Estimated by a model fitted to DFT

Formula; Theory; Remark; Work of separation [J m⁻²]
film of hexagonal BaAg5(11-21) on bcc Ta(100); estimated r2SCAN+rVV10; -; 2.59
film of cubic TiIr3(111) on L12 NbRh3(111); estimated r2SCAN+rVV10; -; 6.04
film of rhombohedral PtTe(0001) on cubic PdCu3(111); estimated r2SCAN+rVV10; -; 1.64
film of tetragonal KAgO(110) on InSe(0001) (P6_3/mmc); estimated r2SCAN+rVV10; -; 0.31
film of cubic SrTiO3(100) on orthorhombic Sr2Nb2O7(010); estimated r2SCAN+rVV10; -; 1.34
rock salt-type KCl(110)/Al(111) interface; estimated r2SCAN+rVV10; this method failed a lab check: a work of adhesion's change between two substrates; 0.37
film of hexagonal ZrB2(10-11) on cubic Mo3Ga(100); estimated r2SCAN+rVV10; -; 3.87
film of fcc Ag(110) on rhombohedral BaTiO3(11-20); estimated r2SCAN+rVV10; this method failed a lab check: work of separation; 0.88